Estimates, from a fitted model

Columns: ML-estimated band gap E_g [electronvolts]; ML-estimated thermal conductivity κ [W/(cm K)]
NaCrSe1.92O0.08, 1.25 0.0193
La1.4Pr0.6MnNiO6, 1.47 0.0232
Sr2CeTa2N6, 1.89 0.0289
Ba3Bi2S7, 1.52 0.0074
Tl0.6Na0.4Se2, 1.52 0.0057
NdSm6TaO13, 4.45 0.0134
Rb2In4Si4HgTe16, 1.37 0.0053
K9Cs3P4S16, 3.68 0.0077